Machine-learning estimates, not calculations

surrogate r2SCAN+rVV10 gives MoP(10-10) (P-6m2)/RbNdSe2(0001) (R-3m) (remark: this method failed a lab check: work of separation) a work per unit area to separate the interface into two free surfaces of 0.45 J/m2.

surrogate r2SCAN+rVV10 predicts that YAg(110) (Pm-3m)/YCu5(0001) (P6/mmm) has a work per unit area to separate the interface into two free surfaces of 2.79 J/m2.

surrogate r2SCAN+rVV10 predicts that P63/mmc Be(0001) on F-43m VFeSb(110) (remark: this method failed a lab check: work of separation) has a work per unit area to separate the interface into two free surfaces of 3.03 J/m2.

surrogate r2SCAN+rVV10 gives Ni3Se2(01-12) (R32)/Cs(100) (Im-3m) a work per unit area to separate the interface into two free surfaces of 1.43 J/m2.

surrogate r2SCAN+rVV10 predicts that Pnma PdGe(101) on I222 Ag2BaSnSe4(010) (remark: this method failed a lab check: work of separation) has a work per unit area to separate the interface into two free surfaces of 0.92 J/m2.

surrogate r2SCAN+rVV10 predicts that TlSbTe2(0001) (R-3m)/MnO2(101) (P42/mnm) has a work per unit area to separate the interface into two free surfaces of 0.61 J/m2.

surrogate r2SCAN+rVV10 gives Cu3Au(100) (Pm-3m)/Sr3GeO(010) (Pnma) (remark: this method failed a lab check: work of separation) a work per unit area to separate the interface into two free surfaces of 1.31 J/m2.

surrogate r2SCAN+rVV10 gives P42/n Nb3Si(100) on Pm-3m FeNi3(100) a work per unit area to separate the interface into two free surfaces of 4.6 J/m2.

surrogate r2SCAN+rVV10 predicts that CuSe2(010) (Pnnm)/MgNb2O6(100) (Pbcn) (remark: this method failed a lab check: work of separation) has a work per unit area to separate the interface into two free surfaces of 0.5 J/m2.

surrogate r2SCAN+rVV10 predicts that a Ca(111)/Sb2O3(100) (valentinite structure) stack (remark: this method failed a lab check: a work of adhesion's change between two substrates) has a reversible work per unit area to separate the interface into two free surfaces of 0.76 J/m2.

surrogate r2SCAN+rVV10 predicts that Pnma PtSi(100) on Pm-3m LaPb3(111) has a work per unit area to separate the interface into two free surfaces of 2.02 J/m2.

surrogate r2SCAN+rVV10 predicts that Pm-3m TbHg(111) on P-3m1 Ti2O(0001) has a work per unit area to separate the interface into two free surfaces of 3.14 J/m2.

surrogate r2SCAN+rVV10 gives P63/mmc GaSe(0001) on R-3 NiTiO3(0001) a work per unit area to separate the interface into two free surfaces of 0.52 J/m2.

surrogate r2SCAN+rVV10 gives a Hf(0001)/Mo-terminated Mo3Si(001) (A15 structure) stack (remark: this method has passed no lab check, and failed one on pairs that react) a reversible work per unit area to separate the interface into two free surfaces of 4.2 J/m2.

surrogate r2SCAN+rVV10 predicts that NbIr(100) (P4/mmm)/TaIr3(110) (Pm-3m) has a work per unit area to separate the interface into two free surfaces of 7.17 J/m2.

surrogate r2SCAN+rVV10 gives LaCu2(10-11) (P6/mmm)/TiC(100) (Fm-3m) a work per unit area to separate the interface into two free surfaces of 2.22 J/m2.

surrogate r2SCAN+rVV10 gives ScSe(100) (Fm-3m)/Li2O(111) (Fm-3m) (remark: this method failed a lab check: work of separation) a work per unit area to separate the interface into two free surfaces of 0.5 J/m2.

surrogate r2SCAN+rVV10 predicts that Pnma Pt2Ge3(201) on Pnma SrY2O4(001) (remark: this method failed a lab check: work of separation) has a work per unit area to separate the interface into two free surfaces of 1.37 J/m2.

surrogate r2SCAN+rVV10 gives a La(001)/O-terminated PdCoO2(0001) (delafossite structure) stack (remark: this method has passed no lab check, and failed one on pairs that react) a reversible work per unit area to separate the interface into two free surfaces of 5.23 J/m2.

surrogate r2SCAN+rVV10 predicts that Fm-3m DyH2(110) on P-31m Ta2N(10-10) has a work per unit area to separate the interface into two free surfaces of 2.51 J/m2.

surrogate r2SCAN+rVV10 gives V2AlC(0001) (P63/mmc)/C(0001) (P63/mmc) a work per unit area to separate the interface into two free surfaces of 1.84 J/m2.

surrogate r2SCAN+rVV10 predicts that NiTe2(0001) (P-3m1)/Nb3Sn(111) (Pm-3n) has a work per unit area to separate the interface into two free surfaces of 2.41 J/m2.

surrogate r2SCAN+rVV10 predicts that P4/mmm Sr2Nb5O9(001) on R-3m Ba2NF(10-14) (remark: this method failed a lab check: work of separation) has a work per unit area to separate the interface into two free surfaces of 2.35 J/m2.

surrogate r2SCAN+rVV10 gives ZrSe3(101) (P21/m)/AlNbO4(001) (C2/m) a work per unit area to separate the interface into two free surfaces of 0.31 J/m2.

surrogate r2SCAN+rVV10 predicts that ErMg(111) (Pm-3m)/HoTl(111) (Pm-3m) has a work per unit area to separate the interface into two free surfaces of 2.65 J/m2.

surrogate r2SCAN+rVV10 gives Fm-3m Co(100) on I41/amd Zr9S2(001) a work per unit area to separate the interface into two free surfaces of 3.96 J/m2.

surrogate r2SCAN+rVV10 predicts that Pm-3m FeCo(110) on R-3c GaF3(10-14) (remark: this method failed a lab check: work of separation) has a work per unit area to separate the interface into two free surfaces of 1.37 J/m2.

surrogate r2SCAN+rVV10 predicts that Ta2Ni(211) (I4/mcm)/Si(100) (Fd-3m) (remark: this method failed a lab check: work of separation) has a work per unit area to separate the interface into two free surfaces of 4 J/m2.

surrogate r2SCAN+rVV10 gives V(111) (Im-3m)/HfSi2(001) (Cmcm) a work per unit area to separate the interface into two free surfaces of 4.18 J/m2.

surrogate r2SCAN+rVV10 gives CuGaTe2(110) (I-42d)/BaMgF4(010) (Cmc21) a work per unit area to separate the interface into two free surfaces of 0.38 J/m2.

surrogate r2SCAN+rVV10 gives I4/mcm Pt3Ge(112) on F-43m InSb(110) (remark: this method failed a lab check: work of separation) a work per unit area to separate the interface into two free surfaces of 1.83 J/m2.

surrogate r2SCAN+rVV10 gives Na(100) (Im-3m)/LaOCl(001) (P4/nmm) (remark: this method failed a lab check: work of separation) a work per unit area to separate the interface into two free surfaces of 0.26 J/m2.